Predictions of a model fitted to DFT for possibly hypothetical materials

Calculations on Be4Cs2S9SeZn2 in I-42d with ML-r²SCAN+rVV10 yield an energy of formation of -1.0 eV/atom.
With ML-r2SCAN meta-GGA, we obtain for non-crystalline Fe59Zr20Ti17B4 (remark: a learned potential made the glass; the modulus is about 15% above a fully relaxed glass's) a Young's modulus of 106 GPa.
Calculations on the a-Al0.9In0.1O0.6N0.6/4H-SiC interface with ML-r²SCAN with hybrid band edges (remark: a learned potential made the glass; this method failed a lab check) yield an electron barrier of -0.4 eV.
Calculations on the (11-1) surface of GeCr2O8 in C2/c (from the bulk band edges) with ML-r2SCAN meta-GGA yield an ionization energy of 9.1 eV.
Calculations on Ba24NP12Sb3 in P1 with ML-r²SCAN+rVV10 yield a mean lattice thermal conductivity with one isotope of each element at 300 K by the Boltzmann equation in r2SCAN of 0.7 W/(m K).
Calculations on a (01-15)-oriented surface of palladium zirconium aluminum telluride PdZr2AlTe2 in R-3m with ML-r2SCAN meta-GGA yield a work function of 4.2 eV.
With ML-r²SCAN with hybrid band edges, we obtain for the a-Si0.7Ge0.3O2/Ge interface (remark: a learned potential made the glass; this method failed a lab check) an electron barrier of 3.3 eV.
Calculations on a neutral Ca vacancy defect in Ag9Ca2Li5SiTe7 in P2_1/c (Ca-rich growth conditions) with ML-r2SCAN meta-GGA yield a defect formation energy of 3.8 eV.